Machine-learning estimates, not calculations

According to ML-predicted r2SCAN+rVV10, P4<sub>2</sub>/mnm IrO<sub>2</sub>(100)/Pm-3m CsHgF<sub>3</sub>(100) (remark: this method failed a lab check: work of separation) has a work of separation per unit area of 1.58 J m-2.

According to ML-predicted r2SCAN+rVV10, Fd-3m HfMo<sub>2</sub>(100)/P-62m Pt<sub>2</sub>Ge(10-10) has a work of separation per unit area of 5.11 J m-2.

According to ML-predicted r2SCAN+rVV10, the interface between Cu(001) and MoSi<sub>2</sub>(110) (remark: this method has passed no lab check, and failed one on pairs that react) has an interface separation energy of 3.32 J m-2.

At the ML-predicted r2SCAN+rVV10 level, Cmc2<sub>1</sub> Cs<sub>2</sub>S<sub>3</sub>(010)/Pnma SrCaSi(001) shows a work of separation per unit area of 0.79 J m-2.